Machine-learning estimates, not calculations

| Crystal | Method | Work of separation per unit area [J/m²] |
|---|---|---|
| HoHg (111)/YMg (100) stack | ML-predicted r2SCAN+rVV10 | 2.3 |
| Ti8Se3 (001)/Al (100) stack | ML-predicted r2SCAN+rVV10 | 2.6 |